A fitted model's guesses for materials that may not exist

crystal & symmetry & system & functional & remark & result \\
\hline
CaB6O10 (calcium hexaborate) & #14 & - & ML-r2SCAN & - & lattice contribution to the thermal conductivity at 300 K (directional average, single isotope per element, r2SCAN + BTE) 3.0 W/m·K \\
F-43m cadmium sulfide (110) on top of I-42m copper zinc germanium selenide (001) & - & - & ML-r²SCAN+rVV10 & this method failed a lab check & ideal work of separation 0.5 J m⁻² \\
Ca4TiAs4 & P-43n & (100) surface & an ML model of the study of adsorption in HSE06+D4 (starting from r²SCAN's structures) & - & E_ads of CO (HSE06+D4) -0.8 eV \\
Gd3InS6 & Pnnm & S vacancy & an ML model of the study of a defect (r²SCAN, against HSE06's band edges) & further charges may be stable & ΔE_f of the defect at midgap under optimal growth conditions for its formation 0.2 eV \\
(0001) Cr2F15IrY2 surface & #167 & - & ML-RPBE & - & DFT (RPBE) adsorption energy for C* 3.4 eV \\
silver(001) on an orthorhombic perovskite-structured calcium titanate (100) substrate & - & - & ML-r²SCAN+rVV10 & this method failed a lab check & ideal work of separation 0.8 J m⁻² \\
glassy Ga69Ta27Se4 & - & - & ML-r²SCAN+D3 & a learned potential made the glass & ΔE_f -1.2 eV per atom \\
Pnma dinickel silicide (001) contact to F-43m Li2AgSb(110) & - & - & ML-r²SCAN+rVV10 with HSE06 band edges & this method failed a lab check & electron barrier height 0.9 eV \\
LaHfPt2Al & I-4m2 & - & ML-r2SCAN & - & estimated band gap E_g 0.0 eV \\
Mg2Ga4Si5O18 & Cccm & - & ML-r2SCAN & - & effective mass of holes 6 m0 \\
amorphous W84Zr16 oxide & - & - & ML-r²SCAN+rVV10 & a learned potential made the glass & modulus of elasticity 42 GPa \\
AuBS2 & #14 & - & ML-r2SCAN & - & r2SCAN high-frequency relative permittivity 5.9 \\
(211) Ag2PdY surface & #139 & - & ML-r2SCAN & - & surface energy γ 1.2 J m⁻² \\
a-Al0.9Tb0.1O0.91N0.39/gallium nitride insulator-semiconductor interface & - & - & ML-r²SCAN with hybrid band edges & a learned potential made the glass; this method failed a lab check; 4f levels left out & conduction-band offset ΔE_c (insulator minus the semiconductor) 1.9 eV \\
(01-15) CoLa5Mg4Sn surface & #166 & - & ML-PBEsol & - & electron work function 3.1 eV \\
ZrNi3 & Immm & - & ML-r2SCAN & - & ħω_p 3.1 eV \\
dinickel silicide/c-BN(110) interface & - & - & ML-r2SCAN & - & interface energy 4.0 J m⁻² \\
Rh6SiZn5 & #87 & - & ML-r2SCAN & - & bulk modulus B 207 GPa \\
inverse spinel magnesium indium sulfide & #74 & indium monovacancy & ML-r²SCAN with HSE06 band edges & further charges may be stable & acceptor level (0/-) above E_v 1.0 eV \\
a-ZrO2 with a MgMo overlayer, interfacial oxygen 4.5 nm⁻² & - & - & ML-r2SCAN & a learned potential made the glass; this method failed a lab check & effective work function 3.6 eV \\
Cu2CdGeTeS3 & Cm & Sb on Ge's site & an ML model of the study of a defect (r²SCAN, against HSE06's band edges) & further charges may be stable & ΔE_f of the defect at midgap under optimal growth conditions for its formation 1.2 eV \\
(010) BNbNi surface & #63 & - & ML-r2SCAN & - & electron work function 5.0 eV \\
Na2Ca(SO4)2 & C2/c & - & ML-r²SCAN+rVV10 & - & estimated band gap E_g 6.5 eV \\
(113) Ac2MnO4 surface & #138 & from the bulk band edges & ML-r²SCAN+U & - & E_vac − E_VBM 3.4 eV \\